Estimated by a model fitted to DFT

zinc selenide (ZnSe), diffusion of interstitial Sb, charge state +3 by surrogate DFT-HSE06 => migration barrier 1.37 eV
rhombohedral yttrium oxyfluoride, diffusion of interstitial Cr, charge state +1 by ML-estimated DFT-r2SCAN => migration barrier 2.08 eV
germanium (Ge), diffusion of interstitial vanadium, charge state 0 by ML-estimated DFT-r2SCAN => migration barrier 0.93 eV
gallium nitride (GaN), vacancy-assisted diffusion of substitutional Mo on Ga sites, charge state 0 by estimated DFT-r2SCAN => migration barrier 2.86 eV
tetragonal STO, diffusion of interstitial W, charge state +4 by ML-DFT-r2SCAN => migration barrier 2.95 eV
garnet YAG, diffusion of interstitial Sn, charge state 0 by estimated DFT-HSE06 => migration barrier 0.6 eV
polar orthorhombic hafnia, vacancy-assisted diffusion of substitutional Se on O sites, charge state +2 by estimated DFT-HSE06 => migration barrier 1.95 eV
C54 titanium disilicide, vacancy-assisted diffusion of substitutional Pd on Si sites by ML-predicted DFT-r2SCAN => migration barrier 1.29 eV